A neutral vacancy on the N sublattice (V<sub>N</sub>) in Mn<sub>2</sub>Fe<sub>5</sub>O<sub>2</sub>N<sub>6</sub> [R3m] (N-rich) was studied in ML-DFT (r2SCAN), where its E<sub>f</sub> equals 0.6 eV.
Within ML-DFT (r2SCAN), a neutral vacancy on the N sublattice (V<sub>N</sub>) in Ta<sub>2</sub>N<sub>2</sub>C [P6<sub>3</sub>/mmc] (N-rich) is found to have an E<sub>f</sub> of 2.3 eV.
A neutral Ga vacancy in HfGa8 [I4/mmm] (Ga-rich) was studied in ML-DFT (PBEsol), where its E<sub>f</sub> equals -0.2 eV.
A neutral vacancy on the O sublattice (V<sub>O</sub>) in Ce<sub>2</sub>Sc<sub>5</sub>In<sub>3</sub>O<sub>15</sub> [Pna2<sub>1</sub>] (O-rich) was studied in ML-DFT (r2SCAN), where its E<sub>f</sub> equals 4.5 eV.
Within ML-DFT (r2SCAN), a neutral vacancy on the O sublattice (V<sub>O</sub>) in In<sub>2</sub>Mo<sub>3</sub>O<sub>12</sub> [C2/c] (O-rich) is found to have an E<sub>f</sub> of 4.1 eV.
A neutral Al vacancy in La9AlSn2 [P4/mmm] (Al-rich) was studied in ML-DFT (r2SCAN), where its E<sub>f</sub> equals 2.1 eV.
A neutral Al vacancy in Sn4Al13 [C2/m] (Al-rich) was studied in ML-DFT (r2SCAN), where its E<sub>f</sub> equals 0.2 eV.
A neutral Pd vacancy in Sc2Pd [Cmcm] (Pd-rich) was studied in ML-DFT (r2SCAN), where its E<sub>f</sub> equals 2.5 eV.
A neutral vacancy on the N sublattice (V<sub>N</sub>) in LaTiN [Cmmm] (N-rich) was studied in ML-DFT (r2SCAN), where its E<sub>f</sub> equals 4.3 eV.
Within ML-DFT (r2SCAN), a neutral vacancy on the Fe sublattice (V<sub>Fe</sub>) in Li<sub>4</sub>Fe<sub>5</sub>CuCd<sub>4</sub>In<sub>8</sub>Ga<sub>2</sub>S<sub>24</sub> [P-4] (Fe-rich) is found to have an E<sub>f</sub> of 0.6 eV.
Within ML-DFT (r2SCAN), a neutral vacancy on the O sublattice (V<sub>O</sub>) in K<sub>3</sub>RbNaLi<sub>3</sub>Ce<sub>4</sub>O<sub>12</sub> [C2/m] (O-rich) is found to have an E<sub>f</sub> of 5.3 eV.
Within ML-DFT (r2SCAN), a neutral vacancy on the O sublattice (V<sub>O</sub>) in LaYMo<sub>3</sub>O<sub>12</sub> [Ccce] (O-rich) is found to have an E<sub>f</sub> of 4.9 eV.
Within ML-DFT (r2SCAN), a neutral vacancy on the Sr sublattice (V<sub>Sr</sub>) in SrPd<sub>2</sub>Zr<sub>2</sub> [I4/mmm] (Sr-rich) is found to have an E<sub>f</sub> of 2.6 eV.
A neutral Se vacancy in SbAsSe3 [Pna21] (Se-rich) was studied in ML-DFT (r2SCAN), where its E<sub>f</sub> equals 1.1 eV.
A neutral vacancy on the Ru sublattice (V<sub>Ru</sub>) in GaRuCuSi<sub>2</sub> [R3m] (Ru-rich) was studied in ML-DFT (r2SCAN), where its E<sub>f</sub> equals 1.9 eV.
Within ML-r²SCAN+rVV10, a neutral vacancy on the Se sublattice (V<sub>Se</sub>) in AgMg<sub>2</sub>BSe<sub>4</sub> [I-4] (Se-rich) is found to have an E<sub>f</sub> of 3.1 eV.